Surrogate-model predictions

lanthanum(001)–gallium oxide (010) (β-gallia structure) interface | ML-r2SCAN+rVV10 (remark: this method failed a lab check: a work of adhesion's change between two substrates) | work of separation: 3.2 J/m²
yttrium fluorosulfide (0001) [P6$_{3}$/mmc] covered by scandium monosilicide (010) [Cmcm] | ML-r2SCAN+rVV10 (remark: this method failed a lab check: work of separation) | work of separation: 1.28 J/m²